# Predictions of a model fitted to DFT for possibly hypothetical materials

Ca₃Al₂Sb₃ (space group Cmcm)
functional: ML-DFT (r2SCAN)
absorption cross section per unit volume of a small sphere in water from 700 to 1350 nm: 4.96 μm²/μm³